Machine-learning estimates, not calculations

Task: estimate the estimated HSE06 result for the Se-Ta pair (Se_{O}–Ta_{Hf}) in hafnium(IV) oxide (space group Pca21).
Answer: Eb ((Se_{O}–Ta_{Hf})^{1-} from Se_{O}^{0} + Ta_{Hf}^{1-}, energy released on pairing) 0.82 eV

Task: estimate the ML-predicted HSE06 result for the Al-Cr pair (Al_{Ga}–Cr_{i}) in wurtzite gallium mononitride.
Answer: Eb ((Al_{Ga}–Cr_{i})^{1+} from Al_{Ga}^{0} + Cr_{i}^{1+}, energy released on pairing) 0.04 eV

Task: estimate the estimated HSE06 result for the Ag-P pair (Ag_{C}–P_{C}) in 4H-carborundum.
Answer: Eb ((Ag_{C}–P_{C})^{1-} from Ag_{C}^{2-} + P_{C}^{1+}, energy released on pairing) 0.8 eV

Q: What does estimated HSE06 give for Se on As's site next to interstitial F in zinc-blende GaAs (space group F-43m)?
A: The Eb (EF at the VBM, energy released on pairing) is 0.02 eV.